The following values are all machine-learning estimates of the named functional's results, rather than calculations or measurements. Some random noise has been added.

Entry for an interface between Hf2Au and Si(110) containing Al on the Si sublattice (remark: an idealized interface): ML-r2SCAN dopant segregation energy (best interface site relative to the semiconductor interior, negative if the interface is preferred) = -0.90 eV.
The ML-r2SCAN number for the interface segregation energy (referenced to the dopant inside the semiconductor, negative if the best interface site attracts it) of the Zn_i defect at the Ge(111) face beneath a layer of TiCu2Al (remark: an idealized interface) is -2.1 eV.
Checked the ML-r2SCAN interface segregation energy (referenced to the dopant inside the semiconductor, negative if the best interface site attracts it) for interstitial Mn at the boundary between SiGe(001) and a film of Sc (hcp) (remark: an idealized interface) and got about -1.35 eV.
According to ML-r2SCAN, the interfacial dopant segregation energy for an interstitial Ag atom at the interface of Rh on Si(111) (remark: an idealized interface) equals about -2.6 eV.
The ML-r2SCAN number for the energy of segregation (dopant at the optimal interface site minus dopant in the semiconductor) of Mg substituting for Si sitting between the amorphous Tb2O3 film and the Si(001) surface (remark: an idealized interface; a learned potential made the glass) is -1.9 eV.
For the Sb-on-Si substitution located at the Si(001)/amorphous In0.8Nb0.2O1.7 boundary (remark: an idealized interface; a learned potential made the glass), ML-r2SCAN gives the dopant segregation energy (best interface site relative to the semiconductor interior, negative if the interface is preferred) as -0.4 eV.
We consider a substitutional Se atom at the Si(001) face beneath a layer of Pt3In (relaxed from COD 9009698) (remark: an idealized interface), for which the ML-r2SCAN segregation energy (negative when the best interface site is more stable than a site inside the semiconductor) is about -1.88 eV.
If ML-r2SCAN is used for Te at a site normally held by Si in the interfacial region of ScZn12 (relaxed from COD 1527690)/Si(111) (remark: an idealized interface), the resulting interfacial segregation energy is -1.2 eV.
